A fitted model's guesses (not simulated directly).

According to ML-DFT-r2SCAN, HfCrTiB glass (atomic ratio Hf:Cr:Ti:B = 68:7:5:20) (remark: a learned potential made the glass) has a mean bond distance of 2.916 Å. At the ML-r2SCAN+rVV10 level, amorphous Mo63Ti16Si15Zn6 oxide (remark: a learned potential made the glass) shows a mean bond distance of 1.855 Å. At the ML-r2SCAN+rVV10 level, amorphous O77Si14Ta9 oxide (remark: a learned potential made the glass) shows a mean bond distance of 1.745 Å. At the ML-DFT-r2SCAN level, SiSb glass (atomic ratio Si:Sb = 85:15) (remark: a learned potential made the glass) shows a mean bond distance of 2.509 Å. According to ML-r2SCAN+rVV10, amorphous B46Hf41Ge13 oxide (remark: a learned potential made the glass) has a mean bond distance of 1.847 Å. At the ML-r2SCAN+rVV10 level, Si–Ba–Al–Te–O glass (17.4 at.% Si, 13.9 at.% Ba, 4.3 at.% Al, 3.1 at.% Te and 61.3 at.% O) (remark: a learned potential made the glass) shows a mean bond distance of 2.268 Å. At the ML-r2SCAN+rVV10 level, amorphous In45Sn34Zn21 oxide (remark: a learned potential made the glass) shows a mean bond distance of 2.100 Å. According to ML-r2SCAN+rVV10, amorphous Co85Si15 oxide (remark: a learned potential made the glass) has a mean bond distance of 1.932 Å. According to ML-r2SCAN+rVV10, GeSeS glass (atomic ratio Ge:Se:S = 34:55:11) (remark: a learned potential made the glass) has a mean bond distance of 2.358 Å. At the ML-r2SCAN+rVV10 level, Si–Y–Al–O glass (20.5 at.% Si, 12.6 at.% Y, 2.9 at.% Al and 64.1 at.% O) (remark: a learned potential made the glass) shows a mean bond distance of 1.960 Å. According to ML-r2SCAN+rVV10, amorphous Ge15Te75Se10 (remark: a learned potential made the glass) has a mean bond distance of 2.695 Å. According to ML-r2SCAN+rVV10, amorphous Ge15Nb49Se36 (remark: a learned potential made the glass) has a mean bond distance of 2.685 Å.